Machine-learning estimates:

At the ML-r2SCAN+rVV10 level, CaPb2SnCl8 (Fd-3m, cubic) shows an estimated bandgap of 3.43 eV.